Machine-learning estimates, not calculations

formula; space group; case; method; remark; result
alpha-aluminum oxide; -; manganese at the aluminum position neighboring the aluminum self-interstitial; ML-predicted DFT-HSE06; shallow levels aren't counted; transition level above valence band (+3/+2) 1.67 eV
4H-silicon carbide; -; tantalum at the carbon position neighboring zinc at the silicon position; surrogate DFT-HSE06; -; binding energy (positive if they attract) (Ta_C(+1) + Zn_Si(0) → Ta_C–Zn_Si(+1)) 2.36 eV
silicon (Si); -; manganese at an interstitial site neighboring nickel at an interstitial site; ML-DFT-HSE06; -; binding energy (positive if they attract) (Mn_i(+2) + Ni_i(0) → Mn_i–Ni_i(+2)) 0.22 eV
monoclinic hafnia; P21/c; magnesium at the hafnium position neighboring iron at an interstitial site; ML-DFT-HSE06; shallow levels aren't counted; transition level above valence band (+3/+2) 0.04 eV